Estimates, from a fitted model

Columns: ML-estimated Debye temperature θ_D [K]; ML-estimated polycrystalline shear modulus [gigapascals]; ML-estimated coefficient of thermal conductivity [W m⁻¹ K⁻¹]; ML-estimated Young's modulus [GPa]
Mn2 Ru1 Sn1 is 312, 59, 6.7, 154
Ce1 Co4 Mn1 is 292, 47.3, 7.7, 128
cubic Pd2 Si1 Ti1 (Fm-3m, no. 225) is 259, 39.8, 8, 111
Gd1 In2 La2 Te7 Zr1 is 184, 23.0, 0.49, 57
cubic Ag1 K1 S4 Zn2 (F-43m, no. 216) is 244, 18.2, 1.1, 48.8
Pt6Ti6C is 306, 76, 5.1, 204
Al13 Ce3 Pd4 is 379, 56, 21, 146
Y2Ge5Pd3 is 298, 46.8, 10, 127
Al1 Cu2 Nb1 is 324, 60, 29, 163
Ce2 Ga3 Ge5 is 257, 36.2, 13, 94
Nb1 Si1 is 528, 114, 29, 296
Ba13 Ge8 In6 O1 is 180, 19.3, 0.73, 47.5
Ag2 Se4 Sn1 Sr1 is 164, 14.3, 0.49, 36.9
Ge1 Nb1 Ru1 is 333, 92, 6.3, 246
Ba0.92Ni4Sb5.08Sn6.92 is 264, 43.2, 17, 110
SbBaNiO4 is 343, 45.2, 2.6, 115